Surrogate-model predictions

Calculations on I41md NbP(101) on Fm-3m Co(100) with surrogate r2SCAN+rVV10 yield a work of separation of 4 J/m².
With surrogate r2SCAN+rVV10, we obtain for Pm-3n V3Ge(111) on P-3m1 CaI2(0001) (remark: this method failed a lab check: work of separation) a work of separation of 0.4 J/m².